a-TaPAlSiON (20.2 at.% Ta, 5.9 at.% P, 5.2 at.% Al, 3.5 at.% Si, 35.9 at.% O and 29.4 at.% N); ML-r2SCAN+rVV10 (remark: a learned potential made the glass); Young's modulus E: 134 GPa
KCd4P3(103) surface [No. 123]; ML-r2SCAN+rVV10; γ_surf: 0.55 J/m^2
MoSn on amorphous ZrO2; ML-DFT-r2SCAN (remark: a learned potential made the glass); unrelaxed W_sep: 0.51 J/m^2
Ga5SnO8 [No. 14]; ML-r2SCAN+U; elastic shear modulus: 35.5 GPa
AlSb/Al0.3125Ga0.6875As0.5Sb0.5 on InAs(001); ML-HSE06 with spin–orbit coupling (remark: this method failed a lab check); conduction band offset (Al0.3125Ga0.6875As0.5Sb0.5 relative to AlSb): -0.55 eV
a-SiO2/a-HfO2 (oxide layer: 75% La + 25% Ce); ML-DFT-r2SCAN (remark: a learned potential made the glass; this method failed a lab check; the HfO2 is largely crystalline); ΔV_th: -0.578 V
Ti8Ta3Sn [P4/mmm]; ML-DFT-r2SCAN; elastic shear modulus: 46.9 GPa
BaAsSe3 [No. 14], P(Se); ML-DFT-HSE06 (remark: further charges may be stable); (0/-1) defect level above the top of the valence band: 1.23 eV
YSbAs2 [No. 8]; ML-DFT-HSE06; estimated E_gap: 0.00 eV
Al2SbAs [Pmn21]; ML-DFT-HSE06; electronic contribution to the dielectric constant: 9.2
Cd(0001) on Ta2Si(112) (CuAl2 structure); ML-r2SCAN+rVV10 (remark: this method failed a lab check); interfacial work of separation: 2.15 J/m^2
Sc3Ni2 [No. 148]; ML-DFT-r2SCAN; formation energy: -0.34 eV per atom